crystal & space group & case & functional & remark & result \\
\hline
tetragonal Zn3P2 (100)/tetragonal BaTiO3 (100) interface & - & - & ML-r2SCAN+rVV10 with HSE06 band edges & - & valence band discontinuity ΔEv (positive if higher in Zn3P2) 2.92 eV \\
Sr4CrGa2Co6 & P2/c & (011) surface & an ML model of the study of adsorption in HSE06 (starting from r2SCAN's structures) & - & energy of adsorption of HCOO from the Heyd–Scuseria–Ernzerhof (HSE06) functional -3.36 eV \\
AlFe3 & C2/m, #12 & (20-1) surface plane & ML-DFT (r2SCAN) & - & r²SCAN adsorption energy of H -0.71 eV \\
stack with a mixed oxide of praseodymium (75%) and cerium (25%) between amorphous SiO2 and amorphous HfO2 & - & - & ML-DFT (r2SCAN) & a learned potential made the glass; this method failed a lab check; the HfO2 is largely crystalline & gate threshold voltage shift -0.557 V \\
O19Rh4Ru6 & I23, #197 & - & ML-r2SCAN, quasi-harmonic to first order & - & direction-averaged linear expansion coefficient αL(300 K) computed with the r2SCAN functional 5.2 ppm/K \\
NbB/InAlAs2 (001) interface & - & - & ML-DFT (r2SCAN) & - & areal energy density of the interface 1.60 J/m^2 \\
Ca2Ga3Ho & P3m1 & (01-12) surface & ML-DFT (r2SCAN) & - & surface energy per unit area 0.94 J/m^2 \\
Ge4Y & R-3m, #166 & - & ML-DFT (r2SCAN) & - & shear modulus G 40.4 GPa \\